Estimated by a model fitted to DFT

Calculations on body-centered cubic Mo (110) on a hexagonal ZrNi3 (0001) substrate with ML-predicted r2SCAN+rVV10 yield a work of separation per unit area of 4.4 J/m2.